Within ML-r2SCAN, Lu2Cu2In (P4/mbm) is found to have a largest principal value of ωp of 5.68 eV.
intermetallic Mn4Zn2Au7 (R-3m, no. 166) was studied in ML-r2SCAN, where its largest principal value of ωp equals 5.65 eV.
Within ML-r2SCAN, intermetallic LaAu4Zn2 (I4/mmm, no. 139) is found to have a largest principal value of ωp of 5.43 eV.
intermetallic Y2Ga4RuRh (Amm2, no. 38) was studied in ML-r2SCAN, where its largest principal value of ωp equals 4.65 eV.
Ca3Ni4As4 (Pmmm) was studied in ML-r2SCAN, where its largest principal value of ωp equals 3.67 eV.
Within ML-r2SCAN, intermetallic Y5Cu4Au (P4/mmm, no. 123) is found to have a largest principal value of ωp of 5.09 eV.
BaZn2Ni3Sn5Ge (Cm, no. 8) was studied in ML-r2SCAN, where its largest principal value of ωp equals 4.05 eV.
CaCuAuP (calcium copper gold phosphide) (P4/nmm, no. 129) was studied in ML-r2SCAN, where its largest principal value of ωp equals 5.50 eV.